Calculated results with some random noise added

We ran approximate HSE06 on a substitutional Mg impurity at the Hf site paired with a substitutional Mg impurity at the Hf site in monoclinic HfO2 (P21/c) (remark: Mg_Hf–Mg_Hf(-4) may not be converged) and found that its binding energy Eb (Mg_{Hf}^2- + Mg_{Hf}^2- → (Mg_{Hf}-Mg_{Hf})^4-, positive means attraction) is -0.68 eV.
When a substitutional S impurity at the O site paired with a substitutional C impurity at the O site in α-quartz SiO2 (P3221) is calculated with approximate HSE06 (remark: C_O–S_O(-1) has rearranged away from the named sites), the transition level ε(0/-) measured from the VBM is 4.48 eV.